A fitted model's guesses for known or invented materials (not calculations)

Crystal, Symmetry, Case, Method, Remark, Trap level Et − Ev (0/-) [eV]
Mg3HfO5, #14, chlorine on the oxygen site, ML-HSE06, further charges may be stable, 5.69
ZnGeN2, Pna21, Li on Zn's site, ML-HSE06, further charges may be stable, 0.35
MgSnSb2, I-42d, Cr on Mg's site, ML-HSE06, further charges may be stable, 0.72
Cs3IO5, #63, barium on the cesium site, ML-r²SCAN with HSE06 band edges, further charges may be stable, 3.16
Sr3Al2P4, C2/c, B on Al's site, ML-r²SCAN with HSE06 band edges, further charges may be stable, 1.92
Sc2O3, Ia-3, Co on Sc's site, ML-PBE0, further charges may be stable, 2.23
NSi2, #14, silicon monovacancy, ML-r²SCAN with HSE06 band edges, further charges may be stable, 0.49
Ga2GeSe, #122, chlorine on the selenium site, ML-r²SCAN with HSE06 band edges, further charges may be stable, 1.16
Cs2AgNbS4, Fddd, C on S's site, ML-HSE06, further charges may be stable, 1.95
half-Heusler TaRuSb, -, tin on the antimony site, ML-r²SCAN with HSE06 band edges, further charges may be stable, 0.00
FeP4O12, #2, potassium on the iron site, ML-r²SCAN with HSE06 band edges, further charges may be stable, 1.15
CdGeAsP, #24, iridium on the germanium site, ML-r²SCAN with HSE06 band edges, further charges may be stable, 0.83